Predictions of a model fitted to DFT for known or invented materials (not calculations):

Y2Ir2Si2Au in C2/m, No. 12 was studied in ML-r2SCAN meta-GGA, where its wavelength (dip in reflectance) equals 483 nm.

Y7Sr in Fm-3m, No. 225 was studied in ML-r2SCAN meta-GGA, where its sunlight absorbed by an opaque piece equals 42.0 %.

Cr4AlLiS8 in F-43m, No. 216 was studied in ML-HSE06 hybrid DFT, where its largest atomic moment equals 2.85 μB.

Within ML-HSE06 hybrid DFT, InYSe3 in P-3, No. 147 is found to have an estimated least direct gap with spin-orbit coupling of 1.90 eV.

Within ML-r2SCAN meta-GGA, Zr6CdN4 in Cmcm, No. 63 is found to have a colour CIELAB (L*) of 78.4.

Within ML-r2SCAN meta-GGA, Re3Co3VAlHf4 in I4/mmm, No. 139 is found to have a transverse sound speed of 2.65 km/s.

BeIn2O4 in P4122 was studied in ML-r2SCAN meta-GGA, where its largest longitudinal e equals 0.02 C/m².

Within ML-r2SCAN+U, LuErO3 in Pnma, No. 62 is found to have an elastic constant (C13) of 116 GPa.

Sc4Nb7VRh8 in Pmmn was studied in ML-r2SCAN meta-GGA, where its interband ε2 (1.5 eV) equals 36.3.

ZnNi6Ta in P4/mmm, No. 123 was studied in ML-r2SCAN meta-GGA, where its reflectance (650 nm) equals 66.8 %.

CuMn5Cl12 in C2/m was studied in ML-r2SCAN+U+rVV10, where its distance to the next valence band of its spin equals 0.034 eV.

NbTlO4 in Pnc2, No. 30 was studied in ML-r2SCAN meta-GGA, where its size of hydrostatic d equals 5.91 pC/N.

Ba2Lu21Sb7Au7N in P3m1, No. 156 was studied in ML-r2SCAN meta-GGA, where its interband ε2 (3 eV) equals 10.3.

GdNbPdO6 in Cc was studied in ML-r2SCAN meta-GGA, where its estimated gap slope with log volume equals -1.49 eV.

Within ML-r2SCAN meta-GGA, calcium indium oxide in P4122, No. 91 is found to have a highest phonon frequency of 625 cm-1.

Ca3CoTe4 in I-43m was studied in ML-HSE06 hybrid DFT, where its estimated least direct gap equals 2.02 eV.